Task: estimate the ML-GW (G0W0@r2SCAN) result for tetragonal ordered SiTe₁.₅Se₀.₅ (I4̄).
Answer: predicted band gap 2.5 eV

Q: What does ML-r2SCAN+D3 give for amorphous Si9Ga18Te73 (remark: a learned potential made the glass)?
A: The predicted Eg (without band tails) is 1.0 eV.

Task: estimate the ML-r2SCAN with HSE06 band edges result for NiZn on O-terminated diamond(110) (remark: this method failed a lab check).
Answer: electron injection barrier 3.7 eV

Task: estimate the ML-r2SCAN+rVV10 result for amorphous Al₀.₇₉Lu₀.₁Mg₀.₀₇La₀.₀₄O₁.₄₇ (remark: a learned potential made the glass).
Answer: formation energy E_f -3.3 eV per atom

Q: What does an ML model of a learned potential give for amorphous Ge₀.₇₂S₀.₂₈?
A: The mass per unit volume is 4.2 g cm⁻³.

Task: estimate the ML-r2SCAN+rVV10 result for amorphous Ga₀.₂₄Mo₀.₁₅Se₀.₆₁ (remark: a learned potential made the glass).
Answer: formation energy E_f -0.6 eV per atom

Q: What does ML-r2SCAN with HSE06 band edges give for Cd₂SeTe (001) covered by PtSn₂ (remark: this method failed a lab check)?
A: The electron injection barrier is 0.1 eV.

Task: estimate the ML-DFT-r2SCAN result for a (121)-oriented surface of orthorhombic SrYAlS₄ (Pnma).
Answer: E_vac − E_VBM 5.8 eV